Compound  Functional  Remark  Formation energy [eV/atom]
a-La2O3-SiO2 (43.9 mol% La2O3, balance SiO2)  ML-r2SCAN  a learned potential made the glass  -3.45
amorphous Al2O3/La2O3-doped SiO2 (12.1 mol% Al2O3 and 3.5 mol% La2O3)  ML-r2SCAN  a learned potential made the glass  -3.00
a-Ge0.5Y0.43Ti0.07O1.39N0.26  ML-r2SCAN  a learned potential made the glass  -2.61
a-As38Se37Ge15Te10  ML-r2SCAN+D3  a learned potential made the glass  -0.01
a-Te49Se31Si18Ge2  ML-r2SCAN+D3  a learned potential made the glass  -0.10
a-Ge44Se28Y17O11  ML-r2SCAN+D3  a learned potential made the glass  -0.77
amorphous Ge7Si17Se76  ML-r2SCAN+D3  a learned potential made the glass  -0.23
a-Te32Se29As20Si17Ge2  ML-r2SCAN+D3  a learned potential made the glass  -0.08
a-MgO-SiO2-TiO2 (27 mol% SiO2 and 10 mol% TiO2, balance MgO)  ML-r2SCAN  a learned potential made the glass  -2.95
amorphous La2O3/TiO2-doped SiO2 (12.4 mol% La2O3 and 3.4 mol% TiO2)  ML-r2SCAN  a learned potential made the glass  -3.10
a-Y0.36Ta0.33Te0.31O1.44N0.36  ML-r2SCAN  a learned potential made the glass  -2.41
a-Se69Te17As14  ML-r2SCAN+D3  a learned potential made the glass  0.06